{"formula": "amorphous Ge31Sn43Te26", "xc": "ML-r2SCAN+rVV10", "remark": "a learned potential made the glass", "density [g/cm3]": 5.80}
{"formula": "monoclinic Cs₄NpCd₃Te₄S₃", "sg": "C2/m, No. 12", "xc": "ML-r2SCAN+rVV10", "predicted band gap [eV]": 1.00}
{"formula": "tetragonal Cd₂SeS", "sg": "P-4m2, No. 115", "case": "F_Se center, growth conditions most conducive to defect formation", "xc": "ML-r2SCAN+rVV10 with HSE06 band edges", "remark": "further charges may be stable", "formation energy with the Fermi level at midgap [eV]": 0.56}
{"formula": "CaAgAs(10-10) grown on molybdenum diselenide (0001)", "xc": "ML-r2SCAN+rVV10 with HSE06 band edges", "VBO (CaAgAs relative to MoSe₂) [eV]": 1.32}
{"formula": "hexagonal AlBr₃ (aluminium bromide)", "sg": "P6₃/m, No. 176", "xc": "ML-r2SCAN+rVV10", "electron effective mass m* [m_0]": 0.53}
{"formula": "monoclinic Fr₃RhCl₆", "sg": "C2/m, No. 12", "xc": "ML-r2SCAN+rVV10", "electron effective mass m* [m_0]": 2.13}
{"formula": "tetragonal SrCaCuScO₃S (001)", "sg": "P4/nmm, No. 129", "case": "from the bulk band edges", "xc": "ML-DFT-HSE06", "ionisation energy [eV]": 3.71}
{"formula": "Ba2Cu", "sg": "Pnma", "case": "(112) surface", "xc": "ML-DFT-r2SCAN", "work function Φ [eV]": 2.40}
{"formula": "50.9SiO₂·24.2Al₂O₃·24.8CaO glass", "xc": "ML-DFT-r2SCAN", "remark": "a learned potential made the glass", "total dielectric constant (electronic + ionic)": 7.04}
{"formula": "Sr2YMnO5", "sg": "P21/m", "case": "neutral O vacancy, O-rich", "xc": "ML-r2SCAN+U", "defect formation energy [eV]": 4.09}
{"formula": "Sr4La2Sn9Ge3", "sg": "Pm", "case": "(100) surface", "xc": "an ML model of the study of adsorption in HSE06+D4 (starting from r2SCAN's structures)", "energy change on hydrogen adsorption using the HSE06 hybrid functional with Grimme's D4 dispersion [eV]": -0.20}
{"formula": "NaTa₀.₂₅Nb₀.₇₅O₃/yttrium indium oxide heterojunction grown on NaTa₀.₂₅Nb₀.₇₅O₃(001)", "xc": "an ML model of a dielectric-dependent hybrid+SOC", "remark": "this method failed a lab check", "CBO (YInO₃ relative to NaTa₀.₂₅Nb₀.₇₅O₃) [eV]": 1.71}
{"formula": "ML gallium(II) sulfide contacted by rhodium(111)", "xc": "ML-r2SCAN+rVV10", "unrelaxed interfacial cleavage energy [J m-2]": 1.23}
{"formula": "4H-SiC with a Mg₀.₅Sc₀.₅O₁.₇₁N₀.₁₉ overlayer", "xc": "ML-r2SCAN with hybrid band edges", "remark": "a learned potential made the glass; this method failed a lab check", "CBO (Mg₀.₅Sc₀.₅O₁.₇₁N₀.₁₉ relative to 4H-SiC) [eV]": 0.51}
{"formula": "tetragonal B₂RuO₅", "sg": "I4/m, No. 87", "case": "V_O⁰ center, O-rich", "xc": "ML-DFT-r2SCAN", "defect formation energy [eV]": 3.66}
{"formula": "cubic W₃Sn", "sg": "Pm-3n, No. 223", "xc": "ML-DFT-r2SCAN", "E_f [eV/atom]": 0.26}